Formula; Method; Schottky barrier to the conduction band [eV]
polar orthorhombic hafnia-structured ZrO2 (110) covered by Rh (111); ML-r²SCAN+rVV10 with HSE06 band edges; 2.63
LaInO3 (010) covered by Os (0001); ML-r²SCAN+rVV10 with HSE06 band edges; 1.82
Na2O (111) covered by Ta (110); ML-r²SCAN+rVV10 with HSE06 band edges; 2.33
CaCO3 (10−14) covered by Au (111); ML-r²SCAN+rVV10 with HSE06 band edges; 4.48
Cd(0001) on Si-ended La2SiO5(010) (X1 oxyorthosilicate structure); ML-r²SCAN+rVV10 with HSE06 band edges; 2.10
Fe(110) on HfO2(111) (baddeleyite structure); ML-r²SCAN+rVV10 with HSE06 band edges; 1.68
Zr-terminated SrZrO3 (010) covered by Ba (110); ML-r²SCAN+rVV10 with HSE06 band edges; 0.31
YF3 (001) covered by Ta (110); ML-r²SCAN+rVV10 with HSE06 band edges; 3.51